# Neural-network predictions for materials that may not exist (not first-principles results)

[ML-r2SCAN+rVV10] (11-20)-oriented Ca6N2Po3 surface (R-3c): ionization energy = 3.83 eV
[ML-r2SCAN+rVV10 with HSE06 band edges] P-4m2 AlInP2(001) [zincblende (100)] on Fd-3m Zr(100), fit 3: VBM of the film relative to the substrate = -0.15 eV
[ML-r²SCAN] InPt on amorphous Al2O3 with 2 O/nm² between them (remark: a learned potential made the glass; this method failed a lab check): effective workfunction Φ_eff = 4.93 eV
[ML-HSE06, on the structure from r2SCANh] In5Os(BO3)6 (P-3): high-frequency dielectric constant (HSE06) = 3.56
[ML-DD-RSH-CAM with r2SCAN's spin-orbit coupling] K6CdP2Te (R-3m): estimated band gap Eg = 2.39 eV
[ML-r²SCAN] Zr3C2O2 (R-3m), (11-20) surface: work function Φ = 3.26 eV
[ML-r²SCAN] Sc5B3PdO13 (Pna21): estimated band gap Eg = 1.82 eV
[ML-r2SCAN+rVV10] TaC(100) contact to 1L TiS3: Wad (unrelaxed) = 0.99 J/m^2